Estimated by a model fitted to DFT

hexagonal TaSi2(0001) deposited on cubic PbF2(111) | estimated r2SCAN+rVV10 (remark: this method failed a lab check: work of separation) | work of interfacial separation 1.2 J/m²